Task: estimate the ML model of a dielectric-dependent hybrid + spin-orbit coupling result for the Sr0.5Pb0.5Zr0.5Sn0.5O3/YScxLu1−xO3 (x = 0.5) interface, pseudomorphic on CaZr0.5Ti0.5O3(001) (remark: this method failed a lab check).
Answer: conduction band offset Ec(YSc0.5Lu0.5O3) − Ec(Sr0.5Pb0.5Zr0.5Sn0.5O3) 2.47 eV

Q: What does an ML model of a dielectric-dependent hybrid + spin-orbit coupling give for the strontium stannate/yttrium indium oxide interface, pseudomorphic on LaScO3(001) (remark: this method failed a lab check)?
A: The conduction band offset Ec(YInO3) − Ec(SrSnO3) is 1.29 eV.

Task: estimate the ML model of a dielectric-dependent hybrid + spin-orbit coupling result for the SrxCa1−xTiO3 (x = 0.5)/LaAlxIn1−xO3 (x = 0.5) interface, pseudomorphic on BaTiO3(001) (remark: this method failed a lab check).
Answer: conduction band offset Ec(LaAl0.5In0.5O3) − Ec(Sr0.5Ca0.5TiO3) 2.40 eV

Task: estimate the ML model of a dielectric-dependent hybrid + spin-orbit coupling result for the β-Al0.5In0.25Ga1.25O3/β-(AlxIn1−x)2O3 (x = 0.75) interface, pseudomorphic on β-Ga2O3(001) (remark: this method failed a lab check).
Answer: conduction band offset Ec(β-Al1.5In0.5O3) − Ec(β-Al0.5In0.25Ga1.25O3) 0.60 eV